Estimates from a network trained on simulations for possibly hypothetical materials:

With ML-r2SCAN, we obtain for a Tc3Ta electrode on a-HfO2 (remark: a learned potential made the glass) a W_sep (unrelaxed) of 2.8 J/m^2.

Calculations on the aluminum phosphide/In0.4375Al0.0625Ga0.5P interface on a (001) AlAs substrate with ML-HSE06 with spin–orbit coupling (remark: this method failed a lab check) yield a conduction band step from AlP to In0.4375Al0.0625Ga0.5P of 0.5 eV.

Calculations on orthorhombic CdAl2GeN4 (Cmc21) with ML-HSE06 yield an estimated electronic band gap of 3.3 eV.

Calculations on Pt5SnSi (P4/mmm) with ML-r2SCAN yield a G of 76 GPa.

With ML-r2SCAN, we obtain for orthorhombic Th4CdGa3 (Imm2) an estimated electronic band gap of 0.0 eV.

With ML-r²SCAN+rVV10 with HSE06 band edges, we obtain for indium(001)/monolayer tungsten disulfide (remark: this method failed a lab check) a φBn of 0.5 eV.

With ML-r²SCAN+rVV10, we obtain for Ta3Nb6Se4S8 (Fmm2) a ΔEf of -1.2 eV per atom.

Calculations on an isolated Sc solute atom in hexagonal Ag (P63/mmc) with ML-r2SCAN yield an enthalpy of dissolution of the solute from its elemental form of -0.4 eV.

With ML-r2SCAN, we obtain for amorphous Sn47Ge43Zn6Al4 oxide (remark: a learned potential made the glass) an ε(0) of 11.

Calculations on nickel monoaluminide (110)/zircon-structured zirconium silicate (101) with ML-r²SCAN+rVV10 with HSE06 band edges yield a φBn of 2.5 eV.

Calculations on a-Si0.4La0.27Zr0.19Sn0.14O1.865 with ML-r²SCAN+rVV10 (remark: a learned potential made the glass) yield a formation energy per atom of -3.2 eV per atom.

With ML-r2SCAN, we obtain for orthorhombic Na3Ag3P2 (Amm2) an estimated electronic band gap of 0.7 eV.